| crystal | symmetry | system | functional | remark | result |
|---|---|---|---|---|---|
| Zr$_5$Ni$_2$Pt | I4/mcm | - | ML-r²SCAN | - | rms Fermi velocity 1.75 ×10⁵ m/s |
| Ba$_2$RhPbO$_6$ | Fm-3m | - | ML-r²SCAN | probably metallic, and in good metals electrons carry most of the heat | minimum lattice thermal conductivity 1.03 W/(m K) |
| ZnGa$_2$SnP$_4$ | I-42m | calculated at 300 K | ML-r²SCAN | - | isochoric heat capacity 1.71 MJ/(m³ K) |
| Ba3Te2S | Cc | - | ML-r2SCAN+rVV10 | - | zero point energy 17.7 meV/atom |
| Zr$_2$CuGe$_3$ | Fmmm | - | ML-r²SCAN | - | elastic constant (C44) 66.0 GPa |
| caesium chloride-structured RuSi(110)–Bi(0001) interface | - | - | ML-r2SCAN+rVV10 | this method failed a lab check | work of adhesion (at most twice the metal's surface energy) 0.64 J/m² |
| Ba$_4$PbSe$_5$ | I4/m | - | ML-r2SCAN + SOC | - | valence spin splitting 0.00 meV |
| Sc$_5$Cu$_4$Cd | P4/mmm | - | ML-r²SCAN | - | resistivity times mean free path along best axis 10.0 ×10⁻¹⁶ Ω m² |